These calculated values have been blurred a little, so none is exact

{"compound": "ZrSiO4", "space_group": "I41/amd", "system": "Au interstitial, q = +1, zircon-type", "method": "approximate r2SCAN", "diffusion barrier (along [0 0 1]) [eV]": 0.22}
{"compound": "polar orthorhombic HfO2", "system": "complex of a Si_Hf substitution and a Ta_Hf substitution", "method": "approximate HSE06", "defect-pair binding energy for Si_Hf(0) + Ta_Hf(+1) → Si_Hf–Ta_Hf(+1) [eV]": 0.46}